Estimated by a model fitted to DFT

Formula, Functional, Remark, Separation work [J m⁻²]
P6322 Ni3N(11-21) on Pnma Ca2Sn(001), estimated r²SCAN+rVV10, this method failed a lab check: work of separation, 2.3
Cu(111) grown on PbS(100), estimated r²SCAN+rVV10, this method failed a lab check: work of separation, 1.3
YH2(110) grown on Ca3SiO(001), estimated r²SCAN+rVV10, this method failed a lab check: work of separation, 1.4
Pm-3n Cr3Si(100) on P21/c As2S3(010), estimated r²SCAN+rVV10, this method failed a lab check: work of separation, 2.6
I41/amd ZrSiO4(100) on P3121 BaZnO2(10-10), estimated r²SCAN+rVV10, -, 1.7
NdZn(100) grown on rhombohedral InSe(0001), estimated r²SCAN+rVV10, this method failed a lab check: work of separation, 1.8
Ti2AlN(0001) grown on rhombohedral InSe(0001), estimated r²SCAN+rVV10, this method failed a lab check: work of separation, 2.4
Pm-3m LuPd(100) on P21/m TaSe3(001), estimated r²SCAN+rVV10, -, 2.9
monoclinic BiVO4(11-1) grown on hexagonal BN(0001), estimated r²SCAN+rVV10, -, 0.4
LaPd3(111) grown on Os(0001), estimated r²SCAN+rVV10, -, 3.5
Ga(100) grown on Ba3SnO(111), estimated r²SCAN+rVV10, -, 1.7
Ni(111) grown on Rb2PtS2(011), estimated r²SCAN+rVV10, this method failed a lab check: work of separation, 1.1
Pd(111) grown on Pt2Si(101), estimated r²SCAN+rVV10, -, 3.1
YB6(110) grown on VB2(10-11), estimated r²SCAN+rVV10, -, 2.6
Hf3AlN(021) grown on Ta4N5(001), estimated r²SCAN+rVV10, -, 3.3
NiAl(110) grown on VB2(10-12), estimated r²SCAN+rVV10, -, 3.5